Surrogate-model predictions

ML-HSE06 run on 2H-AlN, vacancy on the N site beside As in place of one N atom (remark: shallow levels aren't counted) finished: location of ε(-1/-2) above the valence band edge = 5.37 eV
ML-predicted HSE06 run on zinc-blende GaAs, single Cl atom replacing As as a nearest neighbour of Sn on the Ga sublattice finished: binding energy (positive if they attract) (Cl_As(+1) + Sn_Ga(+1) → Cl_As–Sn_Ga(+2)) = -0.12 eV
ML-estimated HSE06 run on diamond cubic Si, Ca on the Si site next to a H atom at an interstitial site (remark: shallow levels aren't counted) finished: CBM-referenced depth of ε(0/-1) = 0.6 eV
estimated r2SCAN run on SiC (space group P63mc), Zn(i) carrying total charge +1, 4H finished: long-range migration barrier = 1.15 eV
surrogate HSE06 run on zinc-blende BAs, Ta on the B sublattice paired with Si substituting for As at nearest-neighbour distance finished: association energy for Si_As(-1) + Ta_B(0) → Si_As–Ta_B(-1) = 0.16 eV
ML-estimated HSE06 run on bixbyite In2O3, N on the O site next to Sr in place of one In atom finished: energy gain upon N_O(+4) + Sr_In(-1) → N_O–Sr_In(+3) = 1.84 eV
ML-HSE06 run on B4 ZnO, S_O substitutional defect next to substitutional P on the Zn site finished: binding energy (attraction positive) for P_Zn(+3) + S_O(0) → P_Zn–S_O(+3) = -0.08 eV
ML-predicted HSE06 run on argutite (GeO2), Sn on Ge's site next to Y on Ge's site finished: charge-conserving binding energy for Sn_Ge(0) + Y_Ge(+1) → Sn_Ge–Y_Ge(+1) = 0.09 eV
ML-estimated HSE06 run on rutile TiO2, interstitial H atom paired with Li at an interstitial site at nearest-neighbour distance (remark: shallow levels aren't counted) finished: transition level above valence band (+2/+1) = 3.23 eV
ML-r2SCAN run on wurtzite GaN, interstitial B atom carrying total charge -1 finished: kinetic barrier to long-range diffusion = 1.71 eV
ML-HSE06 run on α-quartz SiO2, Ca on Si's site next to Ga on O's site (remark: shallow levels aren't counted) finished: ε(+3/+2) referenced to the valence band edge = 1.6 eV
ML-HSE06 run on m-HfO2, Be atom at an interstitial site beside Ta replacing a Hf atom finished: complex binding energy, Ta_Hf(-1) + Be_i(0) → Ta_Hf–Be_i(-1) = 0.44 eV
ML-estimated HSE06 run on zinc-blende ZnTe, 1NN complex of the Sb-on-Zn substitution with a single Te atom replacing Zn (remark: shallow levels aren't counted) finished: depth of the -1/-2 level below the CBM = 0.39 eV
ML-predicted r2SCAN run on BN (space group F-43m), +1 state of diffusing K interstitials, zinc-blende finished: long-range migration barrier = 1.6 eV
ML-r2SCAN run on Al2O3, interstitial Cr atom, q = 0, corundum finished: hopping barrier for long-range diffusion = 3.02 eV
ML-predicted HSE06 run on CuAu-I ordered InGaAs2 (space group P-4m2), C_As-Cd_Ga pair, an ordered alloy (remark: shallow levels aren't counted) finished: -1/-2 thermodynamic level below the CBM = 0.42 eV
ML-estimated HSE06 run on MgO (space group Fm-3m), substitutional Sn on the Mg sublattice next to a H atom at an interstitial site finished: energy lowering upon pairing, Sn_Mg(0) + H_i(-1) → Sn_Mg–H_i(-1) = 0.78 eV
ML-estimated HSE06 run on hafnon, HfSiO4, nearest-neighbor pair of a Ti atom occupying a Hf site and substitutional Mg on the Hf sublattice finished: binding energy (positive if they attract) (Mg_Hf(+1) + Ti_Hf(0) → Mg_Hf–Ti_Hf(+1)) = 0.19 eV
estimated r2SCAN run on TiSi2, N_Si bound to a nearest-neighbour Si vacancy, C54 finished: migration enthalpy = 1.19 eV
ML-HSE06 run on SiGe, ordered as zinc blende (the real alloy is random), S_Si-H_i pair (remark: shallow levels aren't counted) finished: E(+1/0) − E_VBM = 0.86 eV
surrogate HSE06 run on zinc-blende ZnS (space group F-43m), nearest-neighbor pair of an oxygen atom at an interstitial site and carbon substituting for zinc finished: neutral complex dissociation energy = 2.31 eV
ML-HSE06 run on Hf0.5Zr0.5O2 in hafnia's polar orthorhombic form, with Hf and Zr in alternate (001) planes, nearest-neighbour pair of the Na_Hf substitutional defect and the Hf monovacancy (remark: shallow levels aren't counted) finished: transition level above valence band (-1/-2) = 1.68 eV
ML-estimated HSE06 run on BeO (space group P63mc), Ga migration by the interstitial mechanism, wurtzite, charge 0 finished: migration barrier = 0.95 eV
ML-predicted HSE06 run on zinc-blende InP, Hf atom occupying an In site next to a Cu_i interstitial finished: defect-pair binding energy for Hf_In(+1) + Cu_i(+1) → Hf_In–Cu_i(+2) = -0.25 eV